Estimated by a model fitted to DFT

compound & theory & interface separation energy [J m-2] \\
\hline
Fm-3m Au(111)/P6$_3$/mmc Cr$_2$AlC(0001) junction & ML-r2SCAN+rVV10 & 3.8 \\
R-3m MoB$_2$(01-12)/Cmcm CaAg(010) junction & ML-r2SCAN+rVV10 & 2.19 \\
P6$_3$/mmc GaSe(0001)/Cmcm Ta$_3$N$_5$(001) junction & ML-r2SCAN+rVV10 & 0.39 \\
P6$_3$/mmc Mg(10-11)/P6/mmm ThNi$_2$(10-10) junction & ML-r2SCAN+rVV10 & 2.87 \\